crystal	functional	interfacial energy σ [J m⁻²]
interface between AuSn and GaAs(001)	ML-DFT-r2SCAN	0.7